Au3 Ga3 Sn1 in Cmmm; ML-r2SCAN; ħω_p (intraband, unscreened) 6.5 eV
BaIrPdAg2 in P4/nmm; ML-r2SCAN; ħω_p (intraband, unscreened) 3.5 eV
LaPdAs4 in Cmcm; ML-r2SCAN; ħω_p (intraband, unscreened) 4.1 eV
LiCu3MoS4 in P-43m; ML-r2SCAN; ħω_p (intraband, unscreened) 1.2 eV
Al4 La5 Zn1 in P4/mmm; ML-r2SCAN; ħω_p (intraband, unscreened) 3.0 eV
ZrPdIn5 in P4/mmm; ML-r2SCAN; ħω_p (intraband, unscreened) 5.0 eV
SrAu3Sn in Imma; ML-r2SCAN; ħω_p (intraband, unscreened) 4.2 eV
Au1 Cu1 Pt1 Zn1 in I4̄m2; ML-r2SCAN; ħω_p (intraband, unscreened) 7.4 eV
NpFe2SiPS4 in P4/nmm; ML-r2SCAN; ħω_p (intraband, unscreened) 1.3 eV
Ba8 Rh4 Sr1 Zn6 in P4̄2₁m; ML-r2SCAN; ħω_p (intraband, unscreened) 1.9 eV
SrCaMg2Ga4 in P-4; ML-r2SCAN; ħω_p (intraband, unscreened) 3.1 eV
Bi12 Pr1 Ru4 in Im3̄; ML-r2SCAN; ħω_p (intraband, unscreened) 1.8 eV
Hf2PtAs2 in P63/mmc; ML-r2SCAN; ħω_p (intraband, unscreened) 2.5 eV
SrYSnBi8Pd in C2/m; ML-r2SCAN+rVV10; ħω_p (intraband, unscreened) 3.7 eV
Ba3 Ni1 Pd1 in C2/m; ML-r2SCAN; ħω_p (intraband, unscreened) 1.9 eV
Au4 Pd3 in I4/mmm; ML-r2SCAN; ħω_p (intraband, unscreened) 6.4 eV